Surrogate-model predictions

- Cu3Al(001) (Pmmn)/SrCO3(100) (Pnma): estimated r2SCAN+rVV10 (remark: this method failed a lab check: work of separation) work of separation 0.9 J/m²
- CuAl(001) (C2/m)/Rh2P(100) (Fm-3m): estimated r2SCAN+rVV10 work of separation 5.5 J/m²
- ZrH2(101) (I4/mmm)/K2PtS2(011) (Immm): estimated r2SCAN+rVV10 (remark: this method failed a lab check: work of separation) work of separation 0.6 J/m²
- MoO2(101) (P42/mnm)/TaTe2(20-1) (C2/m): estimated r2SCAN+rVV10 work of separation 0.7 J/m²
- TaTe2(20-1) (C2/m)/Nb3Si2(110) (P4/mbm): estimated r2SCAN+rVV10 work of separation 1.8 J/m²
- Ti3O(10-11) (P-31c)/Fe2B(001) (I4/mcm): estimated r2SCAN+rVV10 work of separation 4.6 J/m²
- Nb6C5(11-1) (C2/m)/Ru(0001) (P63/mmc): estimated r2SCAN+rVV10 work of separation 4 J/m²
- Tm2O2S(0001) (P-3m1)/Ca2ZnN2(110) (I4/mmm): estimated r2SCAN+rVV10 work of separation 0.9 J/m²